Estimates for ideal, clean interfaces

With ML-predicted r2SCAN+rVV10, we obtain for P6222 NbGe2(0001) on Fd-3m YNi2(111) an interfacial work of separation of 3.36 J/m².
With ML-predicted r2SCAN+rVV10, we obtain for Ga(111)/TiGe₂(111) an interfacial work of separation of 1.58 J/m².
With ML-predicted r2SCAN+rVV10, we obtain for Rb₂PtS₂(011)/AgCuS(010) an interfacial work of separation of 0.36 J/m².
Calculations on fcc Co(111)/tetragonal MoO₂(001) with ML-predicted r2SCAN+rVV10 yield an interfacial work of separation of 2.16 J/m².
Calculations on MoGe₂(100)/BaMoO₄(101) with ML-predicted r2SCAN+rVV10 (remark: this method failed a lab check: work of separation) yield an interfacial work of separation of 0.44 J/m².
Calculations on CuS(0001)/RhSi(111) with ML-predicted r2SCAN+rVV10 yield an interfacial work of separation of 2.44 J/m².
With ML-predicted r2SCAN+rVV10, we obtain for GaSb(111)A/wurtzite CuI(0001)B an interfacial work of separation of 0.85 J/m².
With ML-predicted r2SCAN+rVV10, we obtain for P63/mmc Nb2GaC(0001) on Pnma PdGe(111) an interfacial work of separation of 3.95 J/m².
Calculations on MgTiO₃(011̄2)/Fe₂O₃(011̄2) with ML-predicted r2SCAN+rVV10 yield an interfacial work of separation of 3.05 J/m².
With ML-predicted r2SCAN+rVV10, we obtain for Be(0001) on NbO(110) (niobium monoxide structure) (remark: this method has passed no lab check, and failed one on pairs that react) an interfacial work of separation of 2.89 J/m².
With ML-predicted r2SCAN+rVV10, we obtain for the Rh(001)/Mo₂C(110) (ζ-Fe2N structure) interface (remark: this method has passed no lab check, and failed one on pairs that react) an interfacial work of separation of 4.98 J/m².
With ML-predicted r2SCAN+rVV10, we obtain for CoCr₂O₄(100)/AgBr(100) an interfacial work of separation of 0.84 J/m².
Calculations on the Ir(001)/N-terminated TaN(101̄2) (tungsten carbide structure) interface with ML-predicted r2SCAN+rVV10 (remark: this method has passed no lab check, and failed one on pairs that react) yield an interfacial work of separation of 3.18 J/m².
With ML-predicted r2SCAN+rVV10, we obtain for Hf(0001) on CaZrO3(001) (orthorhombic perovskite structure) (remark: this method failed a lab check: a work of adhesion's change between two substrates) an interfacial work of separation of 2.3 J/m².
With ML-predicted r2SCAN+rVV10, we obtain for BaSe₃(101)/TlBiS₂(0001) an interfacial work of separation of 0.43 J/m².
Calculations on TaB₂(101̄1)/Tc(0001) with ML-predicted r2SCAN+rVV10 yield an interfacial work of separation of 4.07 J/m².
With ML-predicted r2SCAN+rVV10, we obtain for P63/mmc Mg(10-10) on P63/mmc Zr(10-11) an interfacial work of separation of 2.21 J/m².
With ML-predicted r2SCAN+rVV10, we obtain for MnGa(001)/AgInS₂(101) (remark: this method failed a lab check: work of separation) an interfacial work of separation of 2.19 J/m².
Calculations on hexagonal C(0001)/Bi₄Se₃(0001) with ML-predicted r2SCAN+rVV10 yield an interfacial work of separation of 0.32 J/m².
With ML-predicted r2SCAN+rVV10, we obtain for Cr₅B₃(001)/BaWO₄(001) (remark: this method failed a lab check: work of separation) an interfacial work of separation of 1.86 J/m².
With ML-predicted r2SCAN+rVV10, we obtain for Au(111)/K₂SO₄(100) (remark: this method failed a lab check: work of separation) an interfacial work of separation of 0.3 J/m².
With ML-predicted r2SCAN+rVV10, we obtain for Pd₃S(001)/MoP(101̄0) an interfacial work of separation of 2.47 J/m².
With ML-predicted r2SCAN+rVV10, we obtain for ZnCl₂(100)/MgTe₂O₅(010) an interfacial work of separation of 0.91 J/m².
With ML-predicted r2SCAN+rVV10, we obtain for I4/mcm W2B(101) on P63/mmc Ru(0001) an interfacial work of separation of 5.44 J/m².